# Values estimated by a neural network for materials that may not exist

A neutral O vacancy in rhombohedral Zn7Pd(O2)8 (R-3) (μ_O at the O-rich limit) was studied in ML-r2SCAN, where its formation energy equals 0.27 eV.
Within ML-r2SCAN, a neutral N vacancy in monoclinic La6PdAu2N (P21/c) (μ_N at the N-rich limit) is found to have a formation energy of 3.39 eV.